Estimated by a model fitted to DFT

formula  space group  system  theory  remark  result
4H-silicon carbide  -  As_Si-Co_i pair  ML-HSE  -  association energy (neutral pair from neutral constituents, > 0 is attractive) 0.79 eV
zinc-blende indium phosphide  F-43m  Ca_In-F_P pair  ML-estimated HSE  shallow levels aren't counted  transition level ε(-1/0) measured from the VBM 1.26 eV
bixbyite In2O3  Ia-3  Ba on In's site next to C on O's site  ML-predicted HSE  -  association energy (EF at midgap, > 0 is attractive) 3.22 eV
monoclinic HfO2  P21/c  In on Hf's site next to interstitial N  ML-predicted HSE  -  association energy (In_Hf^-1 + N_i^+1 -> (In_Hf-N_i)^0, > 0 is attractive) 0.59 eV
antiferrodistortive STO  -  La_Sr-Ta_Ti pair  ML-estimated HSE  -  association energy (neutral pair from neutral constituents, > 0 is attractive) -0.18 eV
rhombohedral LAO  R-3c  Be interstitial migration, doubly positive  estimated HSE  -  migration barrier 1.32 eV
alpha-aluminum oxide  R-3c  Li_Al-Mg_Al pair  ML-predicted HSE  -  association energy (Li_Al^+1 + Mg_Al^+1 -> (Li_Al-Mg_Al)^+2, > 0 is attractive) 0.56 eV
MgO  Fm-3m  Sb on Mg's site next to Sn on Mg's site  estimated HSE  shallow levels aren't counted  transition level ε(-2/-1) measured from the VBM 6.47 eV
wurtzite gallium nitride  P63mc  Fe_Ga-Ta_Ga pair  surrogate HSE  -  association energy (Fe_Ga^-1 + Ta_Ga^+1 -> (Fe_Ga-Ta_Ga)^0, > 0 is attractive) 0.92 eV
zircon-type ZrSiO4  -  Fe_Si-Zn_Zr pair  estimated HSE  -  association energy (Fe_Si^+1 + Zn_Zr^0 -> (Fe_Si-Zn_Zr)^+1, > 0 is attractive) 0.71 eV
hexagonal lanthana  P-3m1  migration of the Lu_La–Va_La pair, triply negative  estimated HSE  -  migration barrier 1.88 eV
tetragonal rutile tin dioxide  -  Li_Sn-Zn_Sn pair  ML-predicted HSE  -  association energy (Li_Sn^-1 + Zn_Sn^-1 -> (Li_Sn-Zn_Sn)^-2, > 0 is attractive) 1.02 eV
β-Si3N4  P63/m  K on Si's site next to Si on N's site  ML-estimated HSE  -  association energy (K_Si^-3 + Si_N^-1 -> (K_Si-Si_N)^-4, > 0 is attractive) -0.41 eV
zinc-blende ZnSe  F-43m  migration of the Zr_Zn–Va_Zn pair, net charge 0  estimated HSE  -  migration barrier 1.63 eV
zinc-blende gallium arsenide  F-43m  K_i-N_i pair  ML-HSE  -  association energy (EF at midgap, > 0 is attractive) 0.76 eV
2H-molybdenum disulphide  P63/mmc  B_Mo-Hf_Mo pair  estimated HSE  shallow levels aren't counted  transition level ε(-2/-1) measured from the VBM 0.59 eV